Estimated by a model fitted to DFT

Task: estimate the estimated r2SCAN+rVV10 result for Fm-3m Ca(111) deposited on Pnma PdGe(101).
Answer: W_sep 2.36 J m⁻²

Q: What does estimated r2SCAN+rVV10 give for P6/mmm SrPd5(10-10) deposited on I41/amd ScVO4(110) (remark: this method failed a lab check: work of separation)?
A: The W_sep is 1.09 J m⁻².

Task: estimate the estimated r2SCAN+rVV10 result for Na(110) on VC(110) (rock salt structure) (remark: this method has passed no lab check, and failed one on pairs that react).
Answer: W_sep 1.82 J m⁻²

Q: What does estimated r2SCAN+rVV10 give for Cmcm CaAg(001) deposited on P6/mmm ThNi2(0001)?
A: The W_sep is 2.5 J m⁻².

Q: What does estimated r2SCAN+rVV10 give for P63/mcm Nb5N6(0001) on P6/mmm AlB2(0001)?
A: The W_sep is 3.18 J m⁻².

Q: What does estimated r2SCAN+rVV10 give for Im-3m Nb(100) deposited on Cmcm Pd3Te2(110)?
A: The W_sep is 3.88 J m⁻².

Q: What does estimated r2SCAN+rVV10 give for Pnma LaInO3(100) deposited on Pnma Na2S5(110)?
A: The W_sep is 0.69 J m⁻².

Q: What does estimated r2SCAN+rVV10 give for P63/mmc PtSn(10-10) on Im-3m Cr(100)?
A: The W_sep is 2.69 J m⁻².

Q: What does estimated r2SCAN+rVV10 give for P63/mmc Ti(10-11) deposited on P63/mmc Nb2GaC(0001)?
A: The W_sep is 4.9 J m⁻².

Q: What does estimated r2SCAN+rVV10 give for Pm-3m FeRh(100) on R-3c Ga2O3(0001) (remark: this method failed a lab check: work of separation)?
A: The W_sep is 2.65 J m⁻².

Q: What does estimated r2SCAN+rVV10 give for I4/mmm NbPd3(112) deposited on Fd-3m LaRu2(111)?
A: The W_sep is 3.08 J m⁻².

Q: What does estimated r2SCAN+rVV10 give for Pnma Pt2Ge3(201) on P63/mmc Be(10-10)?
A: The W_sep is 2.58 J m⁻².

Task: estimate the estimated r2SCAN+rVV10 result for Pm-3m YZn(110) deposited on F-43m CuBr(110) (remark: this method failed a lab check: work of separation).
Answer: W_sep 1.76 J m⁻²

Task: estimate the estimated r2SCAN+rVV10 result for P3112 V6C5(0001) on Pm-3m LaPd3(111).
Answer: W_sep 3.28 J m⁻²

Q: What does estimated r2SCAN+rVV10 give for Pnna BiTaO4(110) deposited on P63mc AlN(10-10)?
A: The W_sep is 1.9 J m⁻².

Q: What does estimated r2SCAN+rVV10 give for Cmcm TiSi2(021) deposited on Pnma Ni2Ge(001)?
A: The W_sep is 3.85 J m⁻².

Q: What does estimated r2SCAN+rVV10 give for P6/mmm YGa2(0001) deposited on Fd-3m HfMo2(111)?
A: The W_sep is 4.09 J m⁻².

Q: What does estimated r2SCAN+rVV10 give for Pm-3m LaMg(110) deposited on Fm-3m CaO(100) (remark: this method failed a lab check: work of separation)?
A: The W_sep is 0.82 J m⁻².

Task: estimate the estimated r2SCAN+rVV10 result for Cmcm SrSn(001) deposited on Pnma Ir2Si(001).
Answer: W_sep 2.09 J m⁻²

Task: estimate the estimated r2SCAN+rVV10 result for R-3m RbHoO2(10-14) deposited on P3221 SiO2(10-11).
Answer: W_sep 1.79 J m⁻²

Task: estimate the estimated r2SCAN+rVV10 result for P-3m1 Cs2PtC2(11-20) deposited on R-3m B(01-12).
Answer: W_sep 1.19 J m⁻²

Task: estimate the estimated r2SCAN+rVV10 result for I4/mmm Gd2BiO2(101) deposited on Immm Rb2PtS2(001) (remark: this method failed a lab check: work of separation).
Answer: W_sep 0.54 J m⁻²

Task: estimate the estimated r2SCAN+rVV10 result for P4/mbm YB4(110) deposited on R-3m CdCl2(0001) (remark: this method failed a lab check: work of separation).
Answer: W_sep 1.02 J m⁻²

Task: estimate the estimated r2SCAN+rVV10 result for Pm-3m TiIr3(110) deposited on I4/mcm Zr2Ni(110).
Answer: W_sep 5.75 J m⁻²